Values estimated by a neural network for real and hypothetical materials.

Ra4As3 [Pbam]; ML-HSE06; predicted energy gap 1.0 eV
Si2SeS3 [P-6m2], S and Se on each other's sites, charge: 0; ML-r2SCAN+rVV10; E_f (close antisite pair) -0.1 eV
SrSb2 [P2_1/m], (10-2) face; ML-r2SCAN+rVV10; work function φ 3.5 eV
YTa4Al3Si8 [Amm2], (100) face; ML-r²SCAN; work function φ 4.1 eV
P3m1 CuScS2(11-20) on P-4m2 AlGaAs2(112) [zincblende (110)]; ML-r2SCAN+rVV10 with HSE06 band edges; valence band step from AlGaAs2 to CuScS2 -0.4 eV
a-Hf0.74Zr0.26O0.98N0.68; ML-r²SCAN (remark: a learned potential made the glass); low-frequency dielectric constant 26
largely disordered TiTl on amorphous HfO2; ML-r²SCAN (remark: a learned potential made the glass; this method failed a lab check); EWF 3.7 eV
Mg2ZnGa [C2/m]; ML-r²SCAN; predicted energy gap 0.0 eV
Cr2Rh3Zn [P4/mmm]; ML-r²SCAN; predicted energy gap 0.0 eV
amorphous Mo79B14P7; ML-r²SCAN (remark: a learned potential made the glass); energy of formation 0.1 eV/atom
germanium monoselenide [Pnma], antimony dopant on a selenium site; ML-r2SCAN+rVV10 with HSE06 band edges (remark: further charges may be stable); (0/-) level relative to the valence band maximum 0.3 eV
InAl2Sb3 [P-4m2]; ML-DD-r2SCANH with spin-orbit coupling; predicted energy gap 1.4 eV
Rb3Mg7TlSn6Sb10 [R3c], temperature: 300; ML-r²SCAN; lattice contribution to the thermal conductivity at 300 K (directional average, single isotope per element, r2SCAN + BTE) 0.5 W/m-K
α2-Ti3Al (10-10)/hexagonal AlN (11-20) stack; ML-r2SCAN+rVV10 (remark: this method failed a lab check); work of separation (WoS) 2.8 J/m²
Fr2RbRuF6 [Fm-3m], (331) face; ML-r²SCAN; ionization potential (IP) 3.1 eV
(H3O)ZnCl3 [Pnma], (001) face, from the bulk band edges; ML-HSE06; ionization potential (IP) 8.3 eV